Estimated by a model fitted to DFT

Al-terminated Ti2AlC(0001)/Pt(111) interface | ML-r2SCAN+rVV10 (remark: this method has passed no lab check, and failed one on pairs that react) | work of separation 4.92 J/m²
Ce(001) on MoN-ended MoN(11−20) (δ-MoN structure) | ML-r2SCAN+rVV10 (remark: this method has passed no lab check, and failed one on pairs that react) | work of separation 3.59 J/m²
cubic ZrO2(111) covered by orthorhombic InBr(010) | ML-r2SCAN+rVV10 | work of separation 0.38 J/m²
cubic Ge(110) covered by spinel Co3O4(110) | ML-r2SCAN+rVV10 | work of separation 2.06 J/m²
rhombohedral La4Ti3O12(01-12) covered by monoclinic TaTe2(20-1) | ML-r2SCAN+rVV10 (remark: this method failed a lab check: work of separation) | work of separation 0.52 J/m²
P4/nmm LaCuOS(102) on Fm-3m CaO(100) | ML-r2SCAN+rVV10 | work of separation 0.69 J/m²
P-3m1 CaMg2N2(0001) on P213 FeSi(110) | ML-r2SCAN+rVV10 | work of separation 1.96 J/m²
Pm-3m PdCu3(100) on I4/mmm TiGa3(001) | ML-r2SCAN+rVV10 | work of separation 3.98 J/m²